Estimates from a network trained on simulations for real and hypothetical materials:

Task: estimate the ML model of a learned potential result for amorphous Si53La44Sc3 oxide.
Answer: density ρ 4.3 g cm⁻³

Task: estimate the ML-HSE06 result for monoclinic CdF$_{12}$P$_{2}$ [C2, No. 5].
Answer: high-frequency dielectric constant 1.9

Task: estimate the ML-r2SCAN+rVV10 result for amorphous Cu49Sn22Zn16In13 oxide (remark: a learned potential made the glass).
Answer: E-modulus 98 GPa

Task: estimate the ML-r2SCAN result for the (011) surface of ScGaY [Pnma].
Answer: E$_{vac}$ − E$_{F}$ 3.2 eV

Task: estimate the ML-r2SCAN with hybrid band edges result for the Zr$_{0.7}$Hf$_{0.3}$O$_{1.22}$N$_{0.52}$/GaAs interface (remark: a learned potential made the glass; this method failed a lab check).
Answer: conduction-band offset ΔE$_{c}$ (barrier for electrons) 1.0 eV

Q: What does ML-r2SCAN+rVV10 give for a-Y$_{2}$O$_{3}$–Ga$_{2}$O$_{3}$–SnO$_{2}$ (53.8 mol% Y$_{2}$O$_{3}$, 17.1 mol% Ga$_{2}$O$_{3}$, 29.1 mol% SnO$_{2}$) (remark: a learned potential made the glass)?
A: The E-modulus is 116 GPa.

Q: What does ML-DD-RSH-CAM with spin-orbit coupling give for KLuPaBiO7 [P-1]?
A: The predicted E$_{g}$ is 4.4 eV.

Q: What does ML-r2SCAN give for tetragonal GeTc$_{2}$(112) surface [I4/mmm, No. 139]?
A: The E$_{vac}$ − E$_{F}$ is 4.5 eV.

Task: estimate the ML-r2SCAN result for tetragonal CuNiSb$_{2}$ [P4/mmm, No. 123].
Answer: predicted E$_{g}$ 0.0 eV

Q: What does ML-r2SCAN give for tetragonal AuGaPdPt [P4mm, No. 99]?
A: The bulk elastic modulus is 178 GPa.

Task: estimate the ML-r2SCAN+rVV10 result for 1L TiS$_{3}$ supported on Ni(111).
Answer: ideal work of separation (unrelaxed) 2.3 J/m^2

Q: What does ML-r2SCAN+rVV10 give for a-Al$_{0.41}$Si$_{0.33}$Zr$_{0.26}$O$_{0.92}$N$_{0.59}$ (remark: a learned potential made the glass)?
A: The E-modulus is 155 GPa.